Estimates, from a fitted model

# ML-estimated mean atomic volume [Å³/atom]
MgV2CuO7 | 12.46
Li9Al3P6Pb2O26 | 10.86
RbAu2 | 24.9
Sr3In2Cu2Se2O5 | 16.52
CeIn8Pd3 | 21.6
SmFe3Ge3 | 15.70
P3Ga5Se3 | 22.2
MnZnF6 | 11.90
K3GdTa6Ge2O22 | 14.34
HoP5 (P2_1/m) | 20.0
KNaGe2O5 | 14.90
Ba2Gd4BBr3 | 31.4
Nd11Sn3C8 (P21/c) | 22.3
Ba1.6Sr1.4MgNb2O9 | 13.41
SnI2O6Cl2 | 18.61
K2ZnH8As4S16 | 20.8